Surrogate-model predictions for materials that may not exist (not calculations)

LiAuI4 (2L); ML-r2SCAN+rVV10 (remark: this method failed a lab check); work of adhesion (Wad) 0.247 J m-2
NiSi5 (P-3m1); ML-r²SCAN; E_f -0.05 eV per atom
ScAu/N-terminated diamond(001) interface; ML-r2SCAN with HSE06 band edges (remark: this method failed a lab check); n-type Schottky barrier 3.61 eV
FePd (Cmcm); ML-PBEsol; intrinsic resistivity at 300 K 3.76 μΩ·cm
Tb2Ti2O7 (Fd-3m), (111) surface; ML-r²SCAN; surface energy 1.24 J m-2
(0 1 0) IrO16Zr7 surface (Immm); an ML model of the study of adsorption in HSE06 (starting from r2SCAN's structures); O adsorption energy (HSE06) 3.11 eV
interface between crystalline Mo3TiN4 and a-Al2O3, with 4.5 O/nm² at the interface; ML-r²SCAN (remark: a learned potential made the glass); unrelaxed work of separation 3.23 J m-2
RhS3Sb (P2); ML-r2SCAN+rVV10; predicted bandgap 0.54 eV
amorphous Si74Sr14Al12 oxide; ML-r2SCAN+rVV10 (remark: a learned potential made the glass); Young's modulus (Y) 66 GPa
GaSe(0001) (P6_3/mmc) on a PbZrO3(001) (Pbam) substrate; ML-r2SCAN+rVV10 with HSE06 band edges; valence band step from PbZrO3 to GaSe 0.25 eV
AlAsIn3PS10 (I4/mcm); ML-PBEsol; E_f -0.46 eV per atom
F2N8Y6Zr3 (R-3m); ML-r2SCAN+rVV10; E_f -2.33 eV per atom
AsMgRb (P4/nmm); ML-r2SCAN and r2SCAN+rVV10; total (electronic + ionic) dielectric constant 10.2
(1 0 0) BrHOSn surface (Pnma); ML-r2SCAN+rVV10; ionization energy 5.99 eV
(1 0 1) As3K3MgO14Zn4 surface (C2); ML-r2SCAN+rVV10; ionization energy 5.79 eV
amorphous Al70As30 oxynitride with 34% N; an ML model of a learned potential; mass density ρm 3.47 g cm⁻³
S4SnSrTl2 (Pnma); ML-G0W0 with spin-orbit coupling; predicted bandgap 2.45 eV
UO_x-inserted amorphous SiO2/HfO2; ML-r²SCAN (remark: a learned potential made the glass; this method failed a lab check; the HfO2 is largely crystalline); ΔVt -0.257 V
(3 0 -1) LaNd3S6 surface (P2_1/m); ML-r2SCAN+rVV10 (remark: 4f levels left out); ionization energy 6.04 eV
TbAs(100) (Fm-3m)/Li2Te(111) (Fm-3m) Schottky contact; ML-r2SCAN+rVV10 with HSE06 band edges (remark: this method failed a lab check; 4f levels left out); n-type Schottky barrier 1.73 eV
silver, magnesium dissolved at low concentration; ML-r²SCAN; E_sol relative to the pure solute element -0.55 eV
Ta0.58Ti0.33Si0.09O2.29 glass; ML-r²SCAN (remark: a learned potential made the glass); formation energy -2.83 eV per atom
Ba3Fe2RhO9 (P-3m1); ML-r2SCAN+U and HSE06; total (electronic + ionic) dielectric constant 41.5
Ti2Ge3Si (Pmma), Ge migration by the vacancy mechanism, path: the easiest; ML-r2SCAN on a learned potential's paths; migration energy 0.34 eV